Estimated by a model fitted to DFT

crystal	space group	case	theory	remark	result
theta-Al2O3	-	1NN complex of H at an interstitial site with Ag substituting for Al	ML-predicted HSE06	-	binding energy (positive if they attract) (Ag_Al(-2) + H_i(-1) → Ag_Al–H_i(-3)) -0.64 eV
bulk 2H-MoS2	-	Cu_Mo substitution next to substitutional N on the S sublattice	estimated HSE06	-	pair binding energy (Cu_Mo(0) + N_S(-1) → Cu_Mo–N_S(-1)) 0.29 eV
α-quartz SiO2	-	extra Li atom between lattice sites next to substitutional C on the Si site	surrogate HSE06	shallow levels aren't counted	transition level above valence band (-1/-2) 7.55 eV
wurtzite GaN	-	substitutional Y on the Ga site next to a single Ga atom replacing N	surrogate HSE06	shallow levels aren't counted	0/-1 level, VBM-referenced 2.54 eV
diamond	-	single Si atom replacing C with Cl substituting for C as its nearest neighbour	ML-HSE06	-	charge-conserving binding energy for Cl_C(0) + Si_C(0) → Cl_C–Si_C(0) 0.44 eV
bixbyite Sc2O3	-	Ca_Sc-F_i pair	ML-estimated HSE06	-	binding energy (positive if they attract) (Ca_Sc(-1) + F_i(-1) → Ca_Sc–F_i(-2)) 0.07 eV
bixbyite In2O3	-	Zn at a site normally held by In and Li at a site normally held by In side by side	ML-predicted HSE06	-	binding energy (positive if they attract) (Fermi level at mid-gap) 0.53 eV
AlAs	F-43m	Co on interstitial sites, q = +2, zinc-blende	ML-predicted HSE06	-	migration energy 0.75 eV
m-HfO2	-	As_Hf substitutional defect paired with W at a site normally held by Hf at nearest-neighbour distance	surrogate HSE06	-	binding energy for As_Hf(-3) + W_Hf(0) → As_Hf–W_Hf(-3) 0.4 eV
3C-SiC	-	nearest-neighbor pair of a tantalum atom occupying a carbon site and substitutional bismuth on the silicon sublattice	surrogate HSE06	-	binding energy (positive if they attract) (Bi_Si(+1) + Ta_C(+1) + 2 e⁻ → Bi_Si–Ta_C(0)) -0.18 eV
zinc-blende GaAs	-	complex of Al on the Ga site and O on the As site	ML-HSE06	-	binding energy (Fermi level at the conduction band's bottom) 0.58 eV
ZnSe	F-43m	chromium migration by the interstitial mechanism, zinc-blende, charge +3	ML-predicted r2SCAN	-	migration energy 1.16 eV
rock-salt MgO	-	Cl at an interstitial site and a single Cl interstitial on neighbouring sites	estimated HSE06	-	reaction energy gain for Cl_i(-1) + Cl_i(-1) → Cl_i–Cl_i(-2) 0.25 eV
Hf0.5Zr0.5O2 in hafnia's polar orthorhombic form, with Hf and Zr in alternate (001) planes	-	substitutional P on the O site and Si substituting for Zr side by side	ML-predicted HSE06	-	association energy for P_O(+5) + Si_Zr(0) → P_O–Si_Zr(+5) 2.9 eV
β-Ga2O3	-	Pd(i) in the +1 charge state	surrogate HSE06	-	migration enthalpy 0.24 eV
α-quartz GeO2	P3121	complex of the H_i defect and the Ti_Ge substitutional defect at nearest-neighbour separation	ML-HSE06	shallow levels aren't counted	position of the +1/-1 level above the VBM 4.57 eV
InGaZnO4	P2/m	Br substituting for O beside B replacing a Zn atom, an ordered alloy	surrogate HSE06	-	energy released by the reaction B_Zn(+1) + Br_O(+3) → B_Zn–Br_O(+4) -0.03 eV
BeO	-	Zr on interstitial sites, q = +2, wurtzite	ML-r2SCAN	-	kinetic barrier to long-range diffusion 2.11 eV
zircon, ZrSiO4	-	Be_Zr-Ge_Zr pair	surrogate HSE06	-	binding energy (attraction positive) for Be_Zr(+1) + Ge_Zr(+1) → Be_Zr–Ge_Zr(+2) 0.25 eV
diamond-cubic Ge	-	C on Ge's site next to Te on Ge's site	ML-predicted HSE06	-	binding energy evaluated at the conduction band's bottom 0.42 eV
cubic Y2O3	-	Mg_Y-S_O pair	estimated HSE06	-	binding energy associated with Mg_Y(-1) + S_O(0) → Mg_Y–S_O(-1) 0.77 eV
CaF2	-	-2 state of S substituting F and migrating via a F vacancy, fluorite-type	estimated HSE06	-	long-range migration barrier 3.03 eV
HfSiO4	I41/amd	nearest-neighbor pair of interstitial Cl and Be at a Si site	estimated HSE06	shallow levels aren't counted	E_C − ε(-2/-3) 2.14 eV
hexagonal La2O3	P-3m1	C on La's site next to Sb on La's site	ML-estimated HSE06	shallow levels aren't counted	ε(-5/-7) − E_V 4.79 eV
h-BN	P63/mmc	Ti substituting for B paired with a Zr_B substitution	surrogate HSE06	-	binding energy (positive if they attract) (Ti_B(0) + Zr_B(+1) → Ti_B–Zr_B(+1)) 0.77 eV
WSe2	-	Sn interstitial with charge +2, bulk 2H	surrogate r2SCAN	-	migration enthalpy 1.58 eV
GaSb-I	-	extra, interstitial F atom beside Ga in place of one Sb atom	ML-predicted HSE06	-	binding energy when E_F lies at mid-gap 0.4 eV
cubic CdTe	-	one I atom in place of a host Te atom next to Sc occupying one Cd site	ML-estimated HSE06	shallow levels aren't counted	transition level above valence band (+2/0) 1.41 eV
Si	-	-2 state of vacancy-assisted Sr on Si sites (with V_Si), diamond-cubic	ML-estimated r2SCAN	-	migration energy 2.56 eV
zinc-blende ZnS	-	one Na atom in an interstitial position and interstitial Cl side by side	ML-HSE06	shallow levels aren't counted	ε(+2/+1) referenced to the valence band edge 0.66 eV
LaAlO3	R-3c	Ge interstitial, q = 0, rhombohedral	surrogate r2SCAN	-	migration enthalpy 1.06 eV